Machine-learning estimates, not calculations

With ML-predicted HSE06, we obtain for a complex of Mg substituting for Ga and a Na interstitial defect in GaN a binding energy for Mg_Ga^{-} + Na_i^{+} ⇌ (Mg_Ga–Na_i)^{0} (energy cost of separating the pair) of 0.61 eV.
Calculations on a complex of Cd substituting for B and Zr substituting for B in h-BN with surrogate HSE06 yield a binding energy for Cd_B^{+} + Zr_B^{+} ⇌ (Cd_B–Zr_B)^{2+} (energy cost of separating the pair) of 0.35 eV.